Machine-learning estimates, not calculations

{"formula": "C2/c LaNbO4(22-1) on P-3m1 CaMg2Sb2(0001)", "xc": "ML-estimated r2SCAN+rVV10", "ideal work of separation [J/m^2]": 1.04}